# A fitted model's guesses

compound & theory & remark & result \\
\hline
Si0.21875Ge0.78125/Ge0.90625Sn0.09375 on Ge0.9Sn0.1(001) & ML-HSE06 + spin-orbit coupling & this method failed a lab check & conduction band offset of Ge0.90625Sn0.09375 with respect to Si0.21875Ge0.78125 -0.1 eV \\
CdS/GaSb0.5As0.5 interface, coherently strained to (110)-oriented GaAs & ML-HSE06 + spin-orbit coupling & this method failed a lab check & conduction band offset of GaAs0.5Sb0.5 with respect to CdS 0.6 eV \\
GaSb0.75As0.25/Al0.3125In0.6875As interface, coherently strained to (001)-oriented GaAs0.9375Sb0.0625 & ML-HSE06 + spin-orbit coupling & this method failed a lab check & conduction band offset of In0.6875Al0.3125As with respect to GaAs0.25Sb0.75 -0.4 eV \\
Mg0.3125Hg0.6875Se/Al0.5In0.5As interface, coherently strained to (001)-oriented InAs & ML-HSE06 + spin-orbit coupling & this method failed a lab check & conduction band offset of In0.5Al0.5As with respect to Hg0.6875Mg0.3125Se 0.8 eV \\
CdS/In0.625Al0.375As0.8125Sb0.1875 interface, coherently strained to (001)-oriented InP & ML-HSE06 + spin-orbit coupling & this method failed a lab check & conduction band offset of In0.625Al0.375As0.8125Sb0.1875 with respect to CdS 0.3 eV \\
In0.5Al0.125Ga0.375As/Si0.75Ge0.25 on Ge(001) & ML-HSE06 + spin-orbit coupling & this method failed a lab check & conduction band offset of Si0.75Ge0.25 with respect to In0.5Al0.125Ga0.375As -0.2 eV \\
Si0.25Ge0.71875Sn0.03125/Ga0.25Al0.75As interface, coherently strained to (110)-oriented Ge & ML-HSE06 + spin-orbit coupling & this method failed a lab check & conduction band offset of Al0.75Ga0.25As with respect to Si0.25Ge0.71875Sn0.03125 0.2 eV \\
In0.125Al0.625Ga0.25As0.4375P0.5625/In0.125Al0.3125Ga0.5625As0.75P0.25 interface, coherently strained to (001)-oriented In0.3125Al0.6875As & ML-HSE06 + spin-orbit coupling & this method failed a lab check & conduction band offset of In0.125Al0.3125Ga0.5625As0.75P0.25 with respect to In0.125Al0.625Ga0.25As0.4375P0.5625 0.1 eV \\
In0.9375Ga0.0625As0.9375Sb0.0625/In0.4375Al0.5625As0.3125Sb0.6875 on InAs(001) & ML-HSE06 + spin-orbit coupling & this method failed a lab check & conduction band offset of In0.4375Al0.5625As0.3125Sb0.6875 with respect to In0.9375Ga0.0625As0.9375Sb0.0625 1.1 eV \\
Zn0.4375Cd0.5Mg0.0625S0.125Te0.875/Cd0.9375Mg0.0625S0.875Se0.125 interface, coherently strained to (001)-oriented InAs & ML-HSE06 + spin-orbit coupling & this method failed a lab check & conduction band offset of Cd0.9375Mg0.0625S0.875Se0.125 with respect to Zn0.4375Cd0.5Mg0.0625S0.125Te0.875 -0.7 eV \\
In0.375Al0.3125Ga0.3125As/Al0.1875In0.8125As interface, coherently strained to (001)-oriented InP & ML-HSE06 + spin-orbit coupling & this method failed a lab check & conduction band offset of In0.8125Al0.1875As with respect to In0.375Al0.3125Ga0.3125As -0.2 eV \\
Ga0.8125In0.1875As/AlP0.125As0.875 interface, coherently strained to (001)-oriented GaAs & ML-HSE06 + spin-orbit coupling & this method failed a lab check & conduction band offset of AlAs0.875P0.125 with respect to In0.1875Ga0.8125As 0.2 eV \\
Ga0.125Al0.875As/Ge0.5Si0.5 interface, coherently strained to (110)-oriented Ge & ML-HSE06 + spin-orbit coupling & this method failed a lab check & conduction band offset of Si0.5Ge0.5 with respect to Al0.875Ga0.125As -0.2 eV \\
In0.6875Al0.3125As/AlAs0.0625Sb0.9375 on InP(110) & ML-HSE06 + spin-orbit coupling & this method failed a lab check & conduction band offset of AlAs0.0625Sb0.9375 with respect to In0.6875Al0.3125As 0.5 eV \\
GaAs0.125P0.625Sb0.25/GaP interface, coherently strained to (110)-oriented GaAs & ML-HSE06 + spin-orbit coupling & this method failed a lab check & conduction band offset of GaP with respect to GaAs0.125P0.625Sb0.25 -0.2 eV \\
CdSe/Al0.5625In0.4375As interface, coherently strained to (110)-oriented GaSb & ML-HSE06 + spin-orbit coupling & this method failed a lab check & conduction band offset of In0.4375Al0.5625As with respect to CdSe 0.3 eV \\